Properties predicted by machine learning for real and hypothetical materials:

monoclinic Na₃Sc₂NpS₆ (131) (C2/m, no. 12) by ML-r2SCAN => Ead of O using r²SCAN 0.0 eV
orthorhombic K₄Au₂SbP (Amm2, no. 38) by ML-r2SCAN => r2SCAN electronic dielectric constant 6.7